Per our discussion, NaB₆ has an ML-estimated highest phonon frequency of 34.3 THz.
Per our discussion, Mn7Ni3 (space group I-43m) has an ML-estimated Debye θ of 420 K.
Per our discussion, C₄MoIr₂ has an ML-estimated elastic modulus of 348 GPa.
Per our discussion, SrAg₄P₂ has an ML-estimated highest phonon frequency of 7.55 THz.
Per our discussion, Cu0.8Ni0.2 has an ML-estimated energy of formation of 0.05 eV/atom.
Per our discussion, EuSc2Au has an ML-estimated thermal conductivity of 6.2 W/(m K).
Per our discussion, CsAsS2 has an ML-estimated forbidden gap of 2.76 eV.
Per our discussion, SiC₆As₂H₁₈Cl₄ [P2₁/c, No. 14] has an ML-estimated forbidden gap of 4.67 eV.
Per our discussion, Lu2MnAl4Ge2 (I4/mmm) has an ML-estimated lattice parameter c of 19.31 Å.
Per our discussion, Ge0.93Sn0.07 has an ML-estimated thermal conductivity of 6.3 W/(m K).
Per our discussion, KInO₂ has an ML-estimated C_11 of 281 GPa.
Per our discussion, TaP₂O has an ML-estimated electrical resistivity of 95 μΩ·cm.
Per our discussion, Ba2ScInTe5 has an ML-estimated forbidden gap of 1.65 eV.
Per our discussion, Rb2AlNaBr6 [Fm-3m] has an ML-estimated forbidden gap of 4.63 eV.
Per our discussion, AlAs0.77P0.23 has an ML-estimated forbidden gap of 2.22 eV.
Per our discussion, Fe₇S₄.₈Se₃.₂ has an ML-estimated thermal conductivity of 2.59 W/(m K).